Surrogate-model predictions

At the ML-predicted HSE06 level, La on the Ti sublattice directly beside the Al-on-Ti substitution in rutile TiO2 shows an energy released by the reaction Al_Ti(-1) + La_Ti(-1) → Al_Ti–La_Ti(-2) of 0.09 eV. According to ML-predicted HSE06, a missing S atom beside B replacing a Mo atom in bulk 2H-MoS2 has a binding energy, neutral complex from neutral partners of 1.46 eV. At the ML-predicted HSE06 level, oxygen at a nitrogen site paired with interstitial fluorine in hexagonal BN shows a binding energy for O_N(+1) + F_i(-1) → O_N–F_i(0) of 2.54 eV. According to ML-predicted HSE06, the 1NN complex of the P_Al substitutional defect with one Sr atom in place of a host Al atom in θ-Al2O3 (space group C2/m) has an energy released by the reaction P_Al(0) + Sr_Al(-1) → P_Al–Sr_Al(-1) of 0.53 eV. At the ML-predicted HSE06 level, the In_Sn-Li_i pair in rutile SnO2 (space group P42/mnm) shows a binding energy for In_Sn(0) + Li_i(+1) → In_Sn–Li_i(+1) of 0.24 eV. According to ML-HSE06, interstitial Na beside Zn in place of one Al atom in wurtzite AlN has a binding energy (positive if they attract) (Zn_Al(-1) + Na_i(+1) → Zn_Al–Na_i(0)) of 0.87 eV. At the surrogate HSE06 level, As at a site normally held by O with a single Cu interstitial as its nearest neighbour in m-HfO2 shows a charge-conserving binding energy for As_O(+5) + Cu_i(+3) → As_O–Cu_i(+8) of -1.58 eV. According to ML-predicted HSE06, P at a site normally held by W directly beside one Mg atom in place of a host W atom in bulk 2H-WSe2 has a binding energy (positive if they attract) (Fermi level at the valence band's top) of 0.81 eV.